# Surrogate-model predictions for possibly hypothetical materials (not first-principles results)

ML-r²SCAN+rVV10 with HSE06 band edges gives Al$_{\mathrm{Si}}$ in As4 Se8 Si1 (No. 216) (growth conditions giving the lowest defect formation energy) (remark: further charges may be stable) a defect formation enthalpy with the Fermi energy at midgap of -0.16 eV.
ML-r²SCAN with HSE06 band edges predicts that F on Se's site in Zn5SeS4 (I-4m2) (in the growth that favours it most) (remark: further charges may be stable) has a defect formation enthalpy with the Fermi energy at midgap of 0.94 eV.
an ML model of the study of a defect (r²SCAN, against HSE06's band edges) predicts that Ir$_{\mathrm{i}}$ in BaSr$_{3}$Ti$_{4}$O$_{12}$ (barium strontium titanium oxide) (No. 107) (remark: further charges may be stable) has a defect formation energy at mid-gap under the most favorable growth conditions of 3.79 eV.
ML-r²SCAN with HSE06 band edges gives Ca on O's site in Na4GeO4 (P-1) (in the growth that favours it most) (remark: further charges may be stable) a defect formation enthalpy with the Fermi energy at midgap of 2.13 eV.
ML-r²SCAN with HSE06 band edges gives F$_{\mathrm{S}}$ in InS (indium sulfide) (No. 58) (growth conditions giving the lowest defect formation energy) (remark: further charges may be stable) a defect formation enthalpy with the Fermi energy at midgap of 0.49 eV.
ML-r²SCAN with HSE06 band edges gives Gd$_{\mathrm{Cu}}$ in alpha-BaCu$_{2}$Se$_{2}$ (growth conditions giving the lowest defect formation energy) (remark: further charges may be stable) a defect formation enthalpy with the Fermi energy at midgap of 4.16 eV.
ML-r²SCAN with HSE06 band edges gives Zn$_{\mathrm{Be}}$ in As4 Be1 Si2 Zn1 (No. 82) (growth conditions giving the lowest defect formation energy) (remark: further charges may be stable) a defect formation enthalpy with the Fermi energy at midgap of -0.02 eV.
ML-r²SCAN with HSE06 band edges predicts that V$_{\mathrm{O}}$ in O6 Sb3 Sc1 (No. 4) (growth conditions giving the lowest defect formation energy) (remark: further charges may be stable) has a defect formation enthalpy with the Fermi energy at midgap of 1.31 eV.
ML-r²SCAN with HSE06 band edges gives In vacancy in In7PbIrO8 (F-43m) (in the growth that favours it most) (remark: further charges may be stable) a defect formation enthalpy with the Fermi energy at midgap of 3.57 eV.
ML-r²SCAN with HSE06 band edges predicts that N$_{\mathrm{O}}$ in As2 O9 Zn4 (No. 14) (growth conditions giving the lowest defect formation energy) (remark: further charges may be stable) has a defect formation enthalpy with the Fermi energy at midgap of 3.62 eV.
an ML model of the study of a defect (r²SCAN, against HSE06's band edges) predicts that interstitial H in CaCO3 (Pnma) (remark: further charges may be stable) has a defect formation energy at mid-gap under the most favorable growth conditions of 1.98 eV.
an ML model of the study of a defect (r²SCAN, against HSE06's band edges) gives interstitial Ag in PtSi64 (R-3m) (remark: further charges may be stable) a defect formation energy at mid-gap under the most favorable growth conditions of 1.95 eV.
an ML model of the study of a defect (r²SCAN+rVV10, against HSE06's band edges, with one trapped carrier's self-interaction removed) predicts that P$_{\mathrm{Se}}$ in CdZn$_{2}$Se$_{3}$ (cadmium zinc selenide) (No. 9) (remark: further charges may be stable) has a defect formation energy at mid-gap under the most favorable growth conditions of 0.67 eV.
ML-r²SCAN with HSE06 band edges gives La$_{\mathrm{Tb}}$ in α-Tb$_{2}$S$_{3}$ (growth conditions giving the lowest defect formation energy) (remark: further charges may be stable) a defect formation enthalpy with the Fermi energy at midgap of 0.15 eV.
ML-r²SCAN with HSE06 band edges predicts that Be$_{\mathrm{Ga}}$ in Ga$_{2}$O$_{3}$ (gallium oxide) (No. 12) (growth conditions giving the lowest defect formation energy) (remark: further charges may be stable) has a defect formation enthalpy with the Fermi energy at midgap of 1.40 eV.
an ML model of the study of a defect (r²SCAN, against HSE06's band edges) predicts that H$_{\mathrm{i}}$ in InGa$_{2}$AlO$_{6}$ (indium gallium aluminum oxide) (No. 15) (remark: further charges may be stable) has a defect formation energy at mid-gap under the most favorable growth conditions of 0.07 eV.
ML-r²SCAN with HSE06 band edges gives Ba on Au's site in Au2Ga2SeS3 (C2) (in the growth that favours it most) (remark: further charges may be stable) a defect formation enthalpy with the Fermi energy at midgap of 1.97 eV.
an ML model of the study of a defect (r²SCAN, against HSE06's band edges) predicts that Cr$_{\mathrm{Al}}$ in YAl$_{7}$N$_{8}$ (yttrium aluminum nitride) (No. 8) (remark: further charges may be stable) has a defect formation energy at mid-gap under the most favorable growth conditions of 1.08 eV.
ML-r²SCAN with HSE06 band edges gives Ca$_{\mathrm{Dy}}$ in hexagonal Dy$_{2}$O$_{3}$ (growth conditions giving the lowest defect formation energy) (remark: further charges may be stable) a defect formation enthalpy with the Fermi energy at midgap of -0.55 eV.
ML-r²SCAN with HSE06 band edges predicts that N on O's site in Y2O3 (P-3m1) (in the growth that favours it most) (remark: further charges may be stable) has a defect formation enthalpy with the Fermi energy at midgap of 0.94 eV.
ML-r²SCAN with HSE06 band edges gives N$_{\mathrm{Zn}}$ in F1 O4 P1 Zn2 (No. 15) (growth conditions giving the lowest defect formation energy) (remark: further charges may be stable) a defect formation enthalpy with the Fermi energy at midgap of 4.18 eV.
ML-r²SCAN with HSE06 band edges predicts that P$_{\mathrm{O}}$ in BiInO$_{3}$ (bismuth indium oxide) (No. 33) (growth conditions giving the lowest defect formation energy) (remark: further charges may be stable) has a defect formation enthalpy with the Fermi energy at midgap of 5.90 eV.
ML-r²SCAN with HSE06 band edges predicts that V$_{\mathrm{Si}}$ in F6 Si1 Sn1 (No. 225) (growth conditions giving the lowest defect formation energy) (remark: further charges may be stable) has a defect formation enthalpy with the Fermi energy at midgap of 2.47 eV.
an ML model of the study of a defect (r²SCAN, against HSE06's band edges) gives Ga$_{\mathrm{Al}}$ in AlTaO$_{4}$ (aluminum tantalum oxide) (No. 12) (remark: further charges may be stable) a defect formation energy at mid-gap under the most favorable growth conditions of 0.23 eV.